Rough figures, taken from calculations and perturbed at random

approximate hybrid DFT (HSE06) predicts that the Cu–Si complex (Cu_i–Si_Hf) in monoclinic HfO2 [P21/c, No. 14] has a complex binding energy ((Si_Hf-Cu_i)[+3] formed from Si_Hf[+1] + Cu_i[+2], energy released on pairing) of 0.85 eV. approximate hybrid DFT (HSE06) gives the O–Bi complex (O_i–Bi_Ge) in Ge (remark: the host may rearrange around Bi_Ge–O_i(-1)) a complex binding energy ((Bi_Ge-O_i)[−1] formed from Bi_Ge[+1] + O_i[0] + 2 e⁻, energy released on pairing) of 0.3 eV. approximate hybrid DFT (HSE06) predicts that the Cu–Zn complex (Cu_i–Zn_Al) in sapphire (Al2O3) (remark: Zn_Al–Cu_i can rearrange into a lower defect) has a complex binding energy ((Zn_Al-Cu_i)[0] formed from Zn_Al[−1] + Cu_i[+1], energy released on pairing) of 1.07 eV. approximate hybrid DFT (HSE06) predicts that the vacancy–Zr complex (V_O–Zr_La) in hexagonal La2O3 [P-3m1, No. 164] has a complex binding energy (EF at midgap, energy released on pairing) of 0.46 eV. approximate hybrid DFT (HSE06) gives the Zr–C complex (Zr_Si–C_Si) in α-quartz SiO2 [P3221, No. 154] (remark: C_Si–Zr_Si(-2) has rearranged away from the named sites; the host may rearrange around C_Si–Zr_Si(-2); some electrons of C_Si(-2) may be the host's own; the host may rearrange around C_Si(-2)) a complex binding energy ((C_Si-Zr_Si)[−2] formed from C_Si[−2] + Zr_Si[0], energy released on pairing) of 2.51 eV. approximate hybrid DFT (HSE06) gives Ge on Ga's site next to a vacancy of Ga in beta-Ga2O3 [C2/m] (remark: v_Ga can rearrange into a lower defect) a complex binding energy ((Ge_Ga-V_Ga)[−2] formed from Ge_Ga[+1] + V_Ga[−3], energy released on pairing) of 1.71 eV. approximate hybrid DFT (HSE06) predicts that the vacancy–Ga complex (V_Cd–Ga_Cd) in CdTe has a complex binding energy ((Ga_Cd-V_Cd)[−1] formed from Ga_Cd[+1] + V_Cd[−2], energy released on pairing) of 0.43 eV. approximate hybrid DFT (HSE06) predicts that the Sc–B complex (Sc_Al–B_Al) in AlN has a complex binding energy ((B_Al-Sc_Al)[−1] formed from B_Al[0] + Sc_Al[0] + e⁻, energy released on pairing) of 0.19 eV. approximate hybrid DFT (HSE06) predicts that the vacancy–Si complex (V_As–Si_Al) in AlAs (remark: Si_Al–v_As can rearrange into a lower defect) has a complex binding energy (EF at midgap, energy released on pairing) of -0.04 eV. approximate hybrid DFT (HSE06) predicts that an oxygen divacancy (V_O–V_O) in cubic Sc2O3 has a complex binding energy ((V_O-V_O)[+4] formed from V_O[+2] + V_O[+2], energy released on pairing) of -1 eV. approximate hybrid DFT (HSE06) gives the Ga–Be complex (Ga_Sb–Be_Ga) in GaSb a complex binding energy ((Be_Ga-Ga_Sb)[−3] formed from Be_Ga[−1] + Ga_Sb[−2], energy released on pairing) of -1.57 eV. approximate hybrid DFT (HSE06) predicts that the vacancy–F complex (V_Ti–F_O) in tetragonal SrTiO3 [I4/mcm, No. 140] (remark: sensitive to the host's soft mode; the perfect host can distort, which the reference lacks; the host may rearrange around F_O–v_Ti(0); F_O–v_Ti can rearrange into a lower defect; the host may rearrange around v_Ti(0); v_Ti can rearrange into a lower defect) has a complex binding energy (neutral defects, energy released on pairing) of 2.62 eV. approximate hybrid DFT (HSE06) predicts that the Ti–Sr complex (Ti_Hf–Sr_Hf) in monoclinic ordered Hf0.5Zr0.5O2 [Pc, No. 7] (alloy in an ordered configuration) has a complex binding energy ((Sr_Hf-Ti_Hf)[−2] formed from Sr_Hf[−2] + Ti_Hf[0], energy released on pairing) of 0.2 eV. approximate hybrid DFT (HSE06) gives the O–Ti complex (O_i–Ti_Si) in 4H-SiC a complex binding energy ((Ti_Si-O_i)[0] formed from Ti_Si[0] + O_i[0], energy released on pairing) of 1.17 eV. approximate hybrid DFT (HSE06) gives the Sn–Mo complex (Sn_In–Mo_In) in cubic In2O3 a complex binding energy ((Mo_In-Sn_In)[+2] formed from Mo_In[+1] + Sn_In[+1], energy released on pairing) of -0.41 eV. approximate hybrid DFT (HSE06) predicts that the Sb–C complex (Sb_Si–C_Si) in Si has a complex binding energy ((C_Si-Sb_Si)[0] formed from C_Si[0] + Sb_Si[+1] + e⁻, energy released on pairing) of 0.21 eV.